Properties predicted by machine learning for known or invented materials (not calculations).

With ML-HSE06, we obtain for the GaAgSe2(110) surface (I-42d) (from the bulk band edges) an ionization potential (IP) of 6.0 eV.
Calculations on the NiK4As2(11-20) surface (R-3m) (from the bulk band edges) with ML-HSE06 yield an ionization potential (IP) of 2.8 eV.
With ML-r²SCAN+rVV10, we obtain for the (101) surface of CaI2 (Pnma) (from the bulk band edges) an ionization potential (IP) of 6.9 eV.
With ML-HSE06, we obtain for the C14H13Cl2NO4(-111) surface (P-1) (from the bulk band edges) an ionization potential (IP) of 6.2 eV.
With ML-HSE06, we obtain for the ScBa3Sb3(010) surface (P21/c) (from the bulk band edges) an ionization potential (IP) of 3.6 eV.
With ML-HSE06, we obtain for the Cd2Cu2Ca3P4(0001) surface (P-3m1) (from the bulk band edges) an ionization potential (IP) of 3.3 eV.
With ML-r²SCAN+rVV10, we obtain for the (001) surface of CrPS3 (P21/m) (from the bulk band edges) an ionization potential (IP) of 5.7 eV.
With ML-r²SCAN, we obtain for the SnHfCuO5(101) surface (P21) (from the bulk band edges) an ionization potential (IP) of 6.5 eV.
With ML-HSE06, we obtain for the SiO2(110) surface (P42/mnm) (from the bulk band edges) an ionization potential (IP) of 9.8 eV.
Calculations on the HfMn2O6(10-10) surface (P-31m) (from the bulk band edges) with ML-r²SCAN+U yield an ionization potential (IP) of 7.3 eV.
Calculations on the V2Be5O10(10-2) surface (P21/c) (from the bulk band edges) with ML-r²SCAN yield an ionization potential (IP) of 8.0 eV.
With ML-r²SCAN, we obtain for the Ti3Ba4O10(100) surface (Cmce) (from the bulk band edges) an ionization potential (IP) of 5.4 eV.